Note: every value here is a machine-learned estimate of the named method's result; none was calculated or measured. Some random noise has been added.

The surrogate HSE06 data give the binding energy for the 1NN complex of the Fe_Si substitutional defect with interstitial vanadium in Si (Fd-3m) (remark: all defects neutral) as about 2.59 eV.
Method: surrogate r2SCAN+rVV10; property: relaxed separation energy per unit area; structure: Cu(111) deposited over H impurities at 1.2e15 cm⁻² on ZrO2-ended BaZrO3(001) (cubic perovskite structure) (remark: this method failed a lab check: a work of adhesion's change between two substrates); value: 0.7 J/m2.
The surrogate HSE06 data give the pair binding energy for the 1NN complex of one W atom in an interstitial position with Zn on the Y sublattice in Y2O3 (remark: all defects neutral) as 5.57 eV.
We consider SiGe containing Hf occupying one Ge site and the S_Ge substitutional defect as nearest neighbours, for which the surrogate HSE06 binding energy (cost of moving the two defects far apart, all species neutral) is 1.0 eV.
[surrogate r2SCAN+rVV10] The relaxed work of separation (impurity left on the energetically preferred surface) for Mo(110) deposited over 2.4 atoms/nm² of B on β-YF3-type YF3(010) (remark: this method failed a lab check: a work of adhesion's change between two substrates) is 0.4 J/m².
Checked the surrogate HSE06 binding energy (drop in energy from two distant neutral defects to one neutral pair) for a pair of adjacent defects in SiGe, ordered as zinc blende (the real alloy is random) comprising the O interstitial and the Zn_Ge substitutional defect and got 0.96 eV.
Surrogate HSE06 predicts the pair stabilization energy (energy saved by combining two neutral defects into a neutral complex) for Sb on the La sublattice as a nearest neighbour of the O monovacancy in rhombohedral LaAlO3 to be about 0.4 eV.
With surrogate r2SCAN, the relaxed separation work (lower of the values for leaving the impurity on the film or on the substrate) for a film of Pd(001) on O-ended PtCoO2(0001) (delafossite structure) with a sheet density of 8.5e14 S atoms per cm² at the interface (remark: not checked against measurements) is 0.39 J/m².
The surrogate r2SCAN+rVV10 data give the work of separation (relaxed separated slabs minus the joined interface, per unit area, with the impurity on its preferred side) for Pd(111) in contact with Pt-ended delafossite-type PtCoO2(0001) across an interface containing F at a coverage of 0.57 ML (remark: this method has passed no lab check, and failed one on pairs that react) as 2.2 J/m².
Note that the surrogate HSE06 trapping energy (energy released when the neutral cluster binds one more neutral interstitial) for Si (Fd-3m) containing interstitial O attached to a vacancy with two Te on neighbouring lattice sites is 2.4 eV.
Entry for the Bi(0001)/Mo-ended SrMoO3(001) (cubic perovskite structure) interface after the addition of Cl at an areal density of 6.4 nm^-2 (remark: not checked against measurements): surrogate r2SCAN relaxed work of separation (impurity left on the energetically preferred surface) = about 0.2 J/m2.
System: Ta(110) deposited over 6.5e14 atoms/cm² of Mn on Ti-ended Ti2AlN(0001) (211 MAX structure) (remark: not checked against measurements); functional: surrogate r2SCAN; relaxed separation energy per unit area: about 4.3 J/m².
Density functional theory with surrogate r2SCAN puts the work of separation (relaxed separated slabs minus the joined interface, per unit area, with the impurity on its preferred side) for a film of TiN(001) on NbB(010) (CrB structure) with a sheet density of 7.2e14 N atoms per cm² at the interface (remark: not checked against measurements) at 0.69 J/m².
This section concerns Pb(111) on Hf-ended aluminium diboride-type HfB2(0001) with 9.2e14 B atoms per square centimetre between them (remark: not checked against measurements), whose interfacial work of separation in surrogate r2SCAN is 2.16 J/m².
The entry for the Bi3V complex in Si after capturing one Cl atom in an interstitial position records the surrogate HSE06 neutral-interstitial binding energy as 2.0 eV.
The surrogate HSE06 data give the cumulative binding energy for a single NB2V defect in germanium (remark: all defects neutral) as 1.6 eV.
The surrogate HSE06 prediction for the pairing energy (isolated neutral defects minus neutral pair, positive if bound) of one Mn atom in place of a host Ge atom directly beside a single Be atom replacing Si in SiGe (F-43m) is 0.5 eV.
